# Properties predicted by machine learning for real and hypothetical materials

ML-r²SCAN run on CaTiO3 (R3m, rhombohedral) finished: ion-clamped dielectric constant (r²SCAN) = 5.24
ML-r²SCAN run on Ga2Si2Sn2O11 (Pm, monoclinic), at 300 kelvin finished: lattice thermal conductivity without isotope scattering = 12.0 W/mK
ML-r²SCAN run on Te in Ta at 750 K finished: grain-boundary segregation free energy ΔG_seg = -0.93 eV
ML-r²SCAN run on BaTa2V2O11 (R-3m, rhombohedral) finished: K0 = 85 GPa
ML-r²SCAN run on Zr6AuS2 (P-62m, hexagonal) finished: estimated band gap = 0.00 eV
ML-r²SCAN+rVV10 with HSE06 band edges run on monolayer MoS2 on HfN(100) (remark: this method failed a lab check) finished: electron barrier height = 0.32 eV
ML-r²SCAN run on Ti2NbMo3 (Cmmm, orthorhombic) finished: estimated band gap = 0.00 eV
ML-r²SCAN+rVV10 with HSE06 band edges run on V(110) on AlN(11−20) (wurtzite structure) finished: electron barrier height = 2.45 eV
ML-r²SCAN with hybrid band edges run on 4H-SiC–a-Dy0.8Mg0.2O1.02N0.25 interface (remark: a learned potential made the glass; this method failed a lab check; 4f levels left out) finished: ΔEc (insulator relative to the semiconductor) = -0.23 eV
ML-r²SCAN run on Sc3Pt4In4 (Immm) finished: estimated band gap = 0.00 eV
ML-r²SCAN run on VCr4Al (P4/mmm, tetragonal) finished: plasma energy ħω_p = 2.83 eV
ML-r²SCAN run on Ta4AlB10 (P6/mmm, hexagonal) finished: formation energy = -0.53 eV/atom
ML-r²SCAN run on Sr2Ho6TiSi4P2 (Cmcm, orthorhombic) finished: intrinsic resistivity at 300 K = 119 uOhm cm
ML-r²SCAN run on Ca2Zr4C3O3 (P-43m, cubic) finished: intrinsic resistivity at 300 K = 28.0 uOhm cm
ML-RPBE run on VAu6Zn8 (P1, triclinic), (001) surface plane finished: DFT-RPBE adsorption energy E_ads of O = 0.80 eV
ML-r²SCAN+rVV10 with HSE06 band edges run on MgGeAs2(100)/FeAs2(101) junction finished: ΔEv (film relative to the substrate) = -0.01 eV